Machine-learning estimates, not calculations

formula; functional; remark; result
Au(001) coating on Al-terminated AlB2(0001); ML-predicted r²SCAN+rVV10; this method has passed no lab check, and failed one on pairs that react; interface separation energy 3.1 J/m²
ZrC(100)/La2Sn2O7(100) stack; ML-predicted r²SCAN+rVV10; this method failed a lab check: work of separation; work of separation per unit area 1.74 J/m²
Cd(0001) coating on CaTiO3(100); ML-predicted r²SCAN+rVV10; this method failed a lab check: a work of adhesion's change between two substrates; interface separation energy 0.52 J/m²
Ho(10-10)/K2O(111) stack; ML-predicted r²SCAN+rVV10; this method failed a lab check: work of separation; work of separation per unit area 0.87 J/m²
Li(110)/KPrS2(0001) stack; ML-predicted r²SCAN+rVV10; this method failed a lab check: work of separation; work of separation per unit area 0.35 J/m²
Ag(100)/Ti3AlC(110) stack; ML-predicted r²SCAN+rVV10; -; work of separation per unit area 3.16 J/m²
Pt(110)/MnTe(10-10) stack; ML-predicted r²SCAN+rVV10; this method failed a lab check: work of separation; work of separation per unit area 2.44 J/m²
Im-3m W(110) on P-43m Cu3VSe4(100); ML-predicted r²SCAN+rVV10; this method failed a lab check: work of separation; work of separation per unit area 1.7 J/m²
SrF2(110)/CdTe(110) stack; ML-predicted r²SCAN+rVV10; -; work of separation per unit area 0.25 J/m²
Sn(101)/MgTa2O6(101) stack; ML-predicted r²SCAN+rVV10; this method failed a lab check: work of separation; work of separation per unit area 0.53 J/m²
Hf(10-10)/Li3PO4(100) stack; ML-predicted r²SCAN+rVV10; this method failed a lab check: work of separation; work of separation per unit area 1.85 J/m²
Pm-3m Ti3AlC(100) on P6/mmm LaCu2(10-11); ML-predicted r²SCAN+rVV10; -; work of separation per unit area 2.38 J/m²
Pm-3m MgAg(100) on P6/mmm BaAg5(11-21); ML-predicted r²SCAN+rVV10; -; work of separation per unit area 1.8 J/m²
Im-3m Li(100) on Fd-3m HfW2(100); ML-predicted r²SCAN+rVV10; -; work of separation per unit area 2.49 J/m²
Hf2Si(001)/Nb2GaC(10-10) stack; ML-predicted r²SCAN+rVV10; -; work of separation per unit area 3.16 J/m²
Bi2OS2(001)/CaO(100) stack; ML-predicted r²SCAN+rVV10; -; work of separation per unit area 0.42 J/m²
Hf(10-11)/ZrN(100) stack; ML-predicted r²SCAN+rVV10; -; work of separation per unit area 3.15 J/m²
YRh2(110)/CaMoO4(001) stack; ML-predicted r²SCAN+rVV10; this method failed a lab check: work of separation; work of separation per unit area 1.51 J/m²
AuSn(0001)/NbPd3(101) stack; ML-predicted r²SCAN+rVV10; -; work of separation per unit area 3.45 J/m²
P63/mmc Mg(10-10) on Pm-3m TbZn(100); ML-predicted r²SCAN+rVV10; -; work of separation per unit area 1.82 J/m²
Sn(100)/cubic CuI(110) stack; ML-predicted r²SCAN+rVV10; this method failed a lab check: work of separation; work of separation per unit area 0.47 J/m²
Bi2In4S9(001)/BP(110) stack; ML-predicted r²SCAN+rVV10; -; work of separation per unit area 1.08 J/m²
Y(0001) coating on MgO(110); ML-predicted r²SCAN+rVV10; this method failed a lab check: a work of adhesion's change between two substrates; interface separation energy 2.32 J/m²
P63/mmc Ta2AlC(0001) on I41md TaP(103); ML-predicted r²SCAN+rVV10; -; work of separation per unit area 4.34 J/m²